Machine-learning estimates for materials that may not exist

* tetragonal strontium bismuth oxide (SrBi2O4) (I41, tetragonal): ML-r2SCAN hole Fröhlich coupling constant 5.5
* rhombohedral zinc mercury telluride (Zn2HgTe6) (R3, rhombohedral): ML-r2SCAN hole Fröhlich coupling constant 0.75
* orthorhombic rubidium scandium zirconium sulfide (RbScZrS4) (Imma, orthorhombic): ML-r2SCAN hole Fröhlich coupling constant 2.28
* orthorhombic iron phosphide (FeP2) (Pnma, orthorhombic): ML-r²SCAN+rVV10 and r²SCAN hole Fröhlich coupling constant 0.41
* trigonal calcium zinc niobium oxide (Ca3ZnNb2O9) (P-3m1, trigonal): ML-r2SCAN hole Fröhlich coupling constant 3.8
* orthorhombic BeFeCo3Pt3O8 (Pmn21, orthorhombic): ML-r2SCAN hole Fröhlich coupling constant 1.08
* KErO2 (R-3m): ML-r2SCAN hole Fröhlich coupling constant 4.8
* SrCdHf2O6 (Cmcm): ML-r2SCAN hole Fröhlich coupling constant 4.0
* BCF (C2/m): ML-r2SCAN hole Fröhlich coupling constant 0.78
* monoclinic Cs3KZnNi4H4O5 (P21/m, monoclinic): ML-r2SCAN hole Fröhlich coupling constant 9.3
* monoclinic RaBi2B4O10 (P21/c, monoclinic): ML-r2SCAN hole Fröhlich coupling constant 7.1
* AgTaTeO6 (R3): ML-r2SCAN hole Fröhlich coupling constant 5.2
* rhombohedral radium zinc platinum oxide (Ra3ZnPtO6) (R-3c, rhombohedral): ML-r2SCAN hole Fröhlich coupling constant 4.6
* LiSrB9O15 (R3c): ML-r2SCAN hole Fröhlich coupling constant 11.2
* orthorhombic barium yttrium magnesium oxide (BaY2MgO5) (Pnma, orthorhombic): ML-r²SCAN+rVV10 and r²SCAN hole Fröhlich coupling constant 4.3
* monoclinic radium molybdenum oxide (Ra3MoO6) (C2/c, monoclinic): ML-r2SCAN hole Fröhlich coupling constant 6.2
* AgBi5Se8 (F-43m): ML-r²SCAN+rVV10 and r²SCAN hole Fröhlich coupling constant 1.50
* tetragonal AcOF (P4/nmm, tetragonal): ML-r2SCAN hole Fröhlich coupling constant 6.3
* K2NaLiTb2Nb2O10 (P2): ML-r2SCAN hole Fröhlich coupling constant 7.3
* triclinic C4H4N4O8 (P-1, triclinic): ML-r²SCAN+rVV10 and r²SCAN hole Fröhlich coupling constant 6.0
* trigonal sodium cerium nitride (Na2CeN2) (P-3m1, trigonal): ML-r2SCAN hole Fröhlich coupling constant 2.38
* BaSiS3 (P21/c): ML-r2SCAN hole Fröhlich coupling constant 4.6
* trigonal Mg2Cd3TeSe4 (P3m1, trigonal): ML-r²SCAN+rVV10 and r²SCAN hole Fröhlich coupling constant 1.40
* Mg3ZnO4 (Cmmm): ML-r2SCAN hole Fröhlich coupling constant 4.0
* tetragonal barium cerium oxide (Ba3Ce2O7) (I4/mmm, tetragonal): ML-r2SCAN hole Fröhlich coupling constant 4.7
* ZrPd2W3O15 (P-31m): ML-r2SCAN hole Fröhlich coupling constant 3.8
* cubic magnesium tin oxide (Mg3SnO) (Pm-3m, cubic): ML-r2SCAN hole Fröhlich coupling constant 0.39
* rhombohedral AgTi2(AsO4)3 (R-3c, rhombohedral): ML-r2SCAN hole Fröhlich coupling constant 6.7
* rhombohedral SiB3N4 (R-3m, rhombohedral): ML-r2SCAN hole Fröhlich coupling constant 1.20
* monoclinic ScAs3Se6 (P21/m, monoclinic): ML-r²SCAN+rVV10 and r²SCAN hole Fröhlich coupling constant 1.01
* Ga2S3 (I41md): ML-r²SCAN+rVV10 and r²SCAN hole Fröhlich coupling constant 1.60
* orthorhombic barium nitride (Ba3N4) (Fdd2, orthorhombic): ML-r²SCAN+rVV10 and r²SCAN hole Fröhlich coupling constant 2.40